# Output of a DFT surrogate for real and hypothetical materials

Within ML-r²SCAN, the LaRh₃/6H-SiC(0001) metal-semiconductor junction is found to have a γ_int of 0.62 J/m².
a-Ge₃₅Si₇Te₈Se₅₀ was studied in ML-r2SCAN+rVV10 (remark: a learned potential made the glass), where its modulus of elasticity equals 22.5 GPa.
a C2/m TaSb₂(001) contact to R3̄ Zn₂SiO₄(213̄1) was studied in ML-r2SCAN+rVV10 with HSE06 band edges (remark: this method failed a lab check), where its electron Schottky barrier equals 0.97 eV.
GaN with an a-Sr₀.₆La₀.₄O₀.₈₇Sb₀.₂₂ overlayer was studied in ML-r2SCAN with hybrid band edges (remark: a learned potential made the glass; this method failed a lab check), where its conduction band offset (insulator minus the semiconductor) equals 0.78 eV.
Within ML-r²SCAN, a CdZrF₆(111) slab in P1̄ (from the bulk band edges) is found to have a VBM depth below vacuum of 10.05 eV.
Within ML-HSE, Fe₂Ni₂O₃S₂ in I4/mmm is found to have a predicted VBM–CBM gap of 1.26 eV.
Within ML-r²SCAN, a ThHf₂Co₉(0001) slab in R3̄m is found to have a surface energy γ of 2.10 J/m².
Within ML-r2SCAN+rVV10, bilayer NiISe (remark: this method failed a lab check) is found to have a separation work of 0.334 J/m².
In0.75Ga0.25As/In0.375Al0.625As0.625Sb0.375 on InP(001) was studied in ML-HSE06 with spin–orbit coupling (remark: this method failed a lab check), where its conduction band offset ΔEc (positive if lower in the first layer) equals 0.97 eV.
Within ML-r2SCAN+rVV10, a HfRhSbIrSi₂(111) slab in P2₁/m is found to have a WF of 4.52 eV.
amorphous Ge54Te46 was studied in ML-r2SCAN+rVV10 (remark: a learned potential made the glass), where its modulus of elasticity equals 32.8 GPa.
SrCuIn5 in Cm was studied in ML-r²SCAN, where its plasma frequency equals 4.97 eV.
the Ta₂C/AlAs(110) metal-semiconductor junction was studied in ML-r²SCAN, where its γ_int equals 1.50 J/m².
CsNaWOF₆ in Cmc2₁ was studied in ML-r²SCAN, where its bulk modulus B equals 22.3 GPa.
Within ML-r²SCAN, Na2VO2(AsO4) in C2/m is found to have a ΔHf of -2.08 eV per atom.
Si₂Te₅ in C2/m was studied in ML-r2SCAN+rVV10, where its effective mass of a hole (m*h) equals 0.56 mₑ.
Within ML-BEEF-vdW, on RPBE's structures, a Sr₇V₈O₂₄(110) slab in Pm3̄m is found to have an E_ads of OOH (BEEF-vdW) of 2.99 eV.
a Sc₃SiS₂(001) slab in C2/m was studied in ML-r²SCAN, where its WF equals 3.64 eV.
Ga replacing Mg in ordered Mg₀.₂Cd₀.₈S in I4̄ was studied in ML-r2SCAN+rVV10 with HSE06 band edges (remark: further charges may be stable), where its (0/+) CTL above the VBM equals 2.55 eV.
F-43m AlSb(110) on P42/mnm ZnF2(100) was studied in ML-r2SCAN+rVV10 with HSE06 band edges, where its valence band offset ΔEv (positive if lower in the substrate) equals 5.14 eV.
Fm3̄m ZrO₂(110)/Pbam Bi₂Al₄O₉(010), coincidence cell 2 was studied in ML-r2SCAN+rVV10 (remark: this method failed a lab check), where its interface separation energy equals 0.92 J/m².
Within ML-r2SCAN+rVV10, P-3m1 HfS2(0001) on Fm-3m Mg2Si(110) (remark: this method failed a lab check) is found to have an interface separation energy of 0.50 J/m².
Within ML-r²SCAN, Pt₈Sn₂Al in Immm is found to have a plasma frequency of 4.09 eV.
The (001) surface of Bi2Sc4S9 in P21/m was studied in ML-r2SCAN+rVV10, where its surface energy γ equals 0.59 J/m².